Learned estimates of DFT results (not simulated directly).

When amorphous 57.4Ta₂O₅–27.8Sc₂O₃–14.8HfO₂ (mol%) is calculated with ML-r2SCAN+rVV10 (remark: a learned potential made the glass), the ΔE_f is -3.30 eV per atom.

We ran ML-r²SCAN on amorphous Si₀.₅₈Y₀.₂₉Mg₀.₁₃O₁.₅₅N₀.₁₁₇ (remark: a learned potential made the glass) and found that its ε(0) is 9.1.

We ran ML-HSE on Mg2SiAs (space group P21) and found that its estimated energy gap is 0.82 eV.

We ran ML-r2SCAN+rVV10 with HSE06 band edges on Fm-3m KCl(100) on I4/mmm La2O2Te(101), fit 2 and found that its band offset VBM(KCl) − VBM(La₂O₂Te) is -3.69 eV.

We ran ML-r²SCAN on amorphous 43.9Al₂O₃–48.5SiO₂–7.6Y₂O₃ (mol%) (remark: a learned potential made the glass) and found that its estimated band gap including tail states is 4.45 eV.

When BST50(100) [perovskite (110)] deposited on Ca₂Ga₂O₅(010) is calculated with ML-r2SCAN+rVV10 (remark: this method failed a lab check), the work of interfacial separation is 2.44 J m-2.

When Y₄Cu₃NiRh₂Pb₃ (space group P6̄2m, No. 189) is calculated with ML-GGA-PBEsol, the bulk elastic modulus is 99 GPa.

When KInOS (101) (space group I2₁2₁2₁, No. 24) (from the bulk band edges) is calculated with ML-r2SCAN+rVV10, the ionization energy is 4.95 eV.

When the vanadium disilicide/cadmium telluride (110) interface is calculated with ML-r²SCAN, the interfacial energy is 1.67 J m-2.

We ran ML-r2SCAN+rVV10 on Sn₃GeBr₈ (space group R3̄m, No. 166) and found that its average electron effective mass is 0.46 m₀.

When Ce₂AlIn₃Ni₄Au (114) (space group I4/mmm, No. 139) is calculated with ML-r²SCAN, the surface energy per unit area is 1.17 J m-2.

When Ba6In6Ga3Ni2Ir (space group C2/m) is calculated with ML-r²SCAN, the ΔE_f is -0.46 eV per atom.

We ran ML-r2SCAN+U on a learned potential's paths on Mg migration by the vacancy mechanism in MgPt2S4 (space group I41/a) (charge: 2, path: the easiest) and found that its E_m is 1.15 eV.

We ran ML-r²SCAN on Ag2CuS2 (space group Immm) and found that its ΔE_f is -0.13 eV per atom.

We ran ML-r²SCAN on the In₃Cu/a-ZrO₂ interface (remark: a learned potential made the glass; this method failed a lab check) and found that its Φ_m,eff is 4.03 eV.

We ran ML-r²SCAN on Ba₂Y₂S₅ (space group Pmc2₁, No. 26) and found that its hole effective mass is 1.16 m₀.